Values estimated by a neural network for known or invented materials (not calculations).

ML-r2SCAN+rVV10 with HSE06 band edges predicts that trigonal CaMg2N2 (0001) with a rhombohedral Ni3S2 (10-11) overlayer (remark: this method failed a lab check) has an n-type barrier height of 2.45 eV.
ML-r²SCAN predicts that amorphous ZrO2 covered by Zn3Cd, with 7 O/nm² at the interface (remark: a learned potential made the glass) has a W_sep (unrelaxed) of 3.41 J/m2.
ML-HSE06+SOC gives Al0.6875Ga0.3125As0.375P0.625/AlP on AlP(001) (remark: this method failed a lab check) an Ec(AlP) - Ec(Al0.6875Ga0.3125As0.375P0.625) of -0.22 eV.
ML-r²SCAN predicts that a dilute solid solution of cobalt in A15 wolfram has an enthalpy of dissolution of the solute from its elemental form of 0.76 eV.